Rough figures, taken from calculations and perturbed at random

c-BN, C substitutional on B next to a Si substitutional on B by approximate DFT-HSE06 => complex binding energy (neutral pair from neutral constituents, positive if bound) 2.69 eV
zinc-blende GaSb (space group F-43m), Ga on Sb's site next to Zn on Ga's site by approximate DFT-HSE06 (remark: Ga_Sb(0) may not be converged) => complex binding energy (neutral pair from neutral constituents, positive if bound) 0.22 eV
monoclinic HfO2 (space group P21/c, no. 14), oxygen divacancy by approximate DFT-HSE06 => complex binding energy (neutral pair from neutral constituents, positive if bound) 0.24 eV
ZnO, Cl substitutional on O next to a Sn substitutional on Zn by approximate DFT-HSE06 => complex binding energy (p-type limit, EF = Ev, positive if bound) -0.61 eV
GaAs, Cu substitutional on Ga next to a S substitutional on As by approximate DFT-HSE06 => complex binding energy (neutral pair from neutral constituents, positive if bound) 2.01 eV
InP, Be substitutional on In next to a Se substitutional on P by approximate DFT-HSE06 => complex binding energy (neutral pair from neutral constituents, positive if bound) 1.93 eV
α-quartz SiO2, Hf substitutional on Si next to a Sn substitutional on Si by approximate DFT-HSE06 => complex binding energy (neutral pair from neutral constituents, positive if bound) -0.58 eV
HfZrO4 (space group Pc), F on O's site next to interstitial H, an ordered alloy by approximate DFT-HSE06 => complex binding energy (F_O^• + H_i′ → (F_O-H_i)^×, positive if bound) 0.45 eV
GaN, F substitutional on N next to an O substitutional on N by approximate DFT-HSE06 => complex binding energy (neutral pair from neutral constituents, positive if bound) 0.66 eV
cubic Sc2O3 (space group Ia-3), Si on Sc's site next to a vacancy of O by approximate DFT-HSE06 => complex binding energy (Si_Sc′ + V_O^× → (Si_Sc-V_O)′, positive if bound) 1.35 eV
diamond-cubic Ge (space group Fd-3m), In on Ge's site next to N on Ge's site by approximate DFT-HSE06 => complex binding energy (In_Ge′ + N_Ge^• → (In_Ge-N_Ge)^×, positive if bound) 1.07 eV
α-BeO, B substitutional on Be next to a B substitutional on Be by approximate DFT-HSE06 => complex binding energy (B_Be′ + B_Be^• → (B_Be-B_Be)^×, positive if bound) 2.53 eV
beta-Ga2O3, F substitutional on O next to a Ge substitutional on Ga by approximate DFT-HSE06 => complex binding energy (F_O^• + Ge_Ga^• → (F_O-Ge_Ga)^••, positive if bound) -0.91 eV
2H-WS2 (space group P63/mmc, no. 194), N substitutional on S next to a vacancy on the S sublattice by approximate DFT-HSE06 => complex binding energy (neutral pair from neutral constituents, positive if bound) 0.47 eV
Si, N on a lattice site next to Zn on a lattice site by approximate DFT-HSE06 => complex binding energy (neutral pair from neutral constituents, positive if bound) 2.07 eV
beta-Si3N4, C substitutional on Si next to a Mg substitutional on Si by approximate DFT-HSE06 (remark: some electrons of C_Si–Mg_Si(-4) may be the host's own; C_Si–Mg_Si(-4) may not be converged) => complex binding energy (C_Si′′ + Mg_Si′′ → (C_Si-Mg_Si)′′′′, positive if bound) -1.1 eV
rhombohedral LaAlO3 (space group R-3c), Ca on La's site next to Ca on La's site by approximate DFT-HSE06 => complex binding energy (Ca_La′ + Ca_La′ → (Ca_La-Ca_La)′′, positive if bound) 0.08 eV
diamond (C), As on a lattice site next to Sn on a lattice site by approximate DFT-HSE06 (remark: As_C–Sn_C(0) may not be converged) => complex binding energy (neutral pair from neutral constituents, positive if bound) -2.08 eV
molybdenite (MoS2) (space group P63/mmc, no. 194), C substitutional on S next to a W substitutional on Mo by approximate DFT-HSE06 => complex binding energy (C_S′ + W_Mo^× → (C_S-W_Mo)′, positive if bound) -0.15 eV
4H-SiC, F substitutional on C next to a F interstitial defect by approximate DFT-HSE06 => complex binding energy (p-type limit, EF = Ev, positive if bound) 3.18 eV
CuAu-I ordered InGaAs2 (space group P-4m2, no. 115), S substitutional on As next to a vacancy on the Ga sublattice, ordered alloy by approximate DFT-HSE06 (remark: v_Ga can rearrange into a lower defect) => complex binding energy (S_As^• + V_Ga′′′ → (S_As-V_Ga)′′, positive if bound) 1.54 eV
GaP, O substitutional on P next to a Si substitutional on Ga by approximate DFT-HSE06 => complex binding energy (O_P′ + Si_Ga^• → (O_P-Si_Ga)^×, positive if bound) 0.9 eV
zircon-type ZrSiO4, La substitutional on Zr next to a N substitutional on O by approximate DFT-HSE06 (remark: La_Zr–N_O(+5) may not be converged; the host may rearrange around La_Zr–N_O(+5); N_O(+5) can rearrange into a lower defect; N_O(+5) may not be converged; the host may rearrange around N_O(+5)) => complex binding energy (La_Zr^× + N_O^••••• → (La_Zr-N_O)^•••••, positive if bound) 1.06 eV
alpha-quartz GeO2 (space group P3121, no. 152), P substitutional on Ge next to a H interstitial defect by approximate DFT-HSE06 (remark: the host may rearrange around P_Ge–H_i(0); the host may rearrange around P_Ge(-1); the host may rearrange around H_i(-1)) => complex binding energy (n-type limit, EF = Ec, positive if bound) 1.01 eV